Output of a DFT surrogate for possibly hypothetical materials (not simulated directly):

Formula	Symmetry	Theory	Remark	Result
HfNbBiAsPt2 (1110) surface	I-4m2	ML-r2SCAN	-	vacuum work function 4.20 eV
AlSiO2N	Cc	ML-r2SCAN, without spin-orbit coupling, over all directions	-	CBM effective mass 0.45 m_0
K2Ga4O7	P-31m	ML-r2SCAN	-	shear modulus 70 GPa
AlP(110) grown on Bi2Te2Se(0001)	-	ML-r2SCAN+rVV10	this method failed a lab check	work of separation 0.25 J/m²
Ga0.75In0.25Sb/In0.75Al0.25As0.5P0.5 heterojunction (substrate: InP(110))	-	ML-HSE06+SOC	this method failed a lab check	valence band discontinuity ΔEv (positive if higher in In0.25Ga0.75Sb) 1.32 eV
amorphous SiO2-La2O3-Y2O3 (molar ratio 68.4:23.7:7.9)	-	an ML model of a learned potential	-	density ρ 4.29 g/cm^3
LuMo2SnSb	P4/nmm	ML-r2SCAN	-	estimated band-gap energy 0.00 eV
K2Te(111)/Mg2SiO4(010) heterointerface	-	ML-r2SCAN+rVV10 with HSE06 band edges	-	valence band discontinuity ΔEv (positive if higher in K2Te) 2.88 eV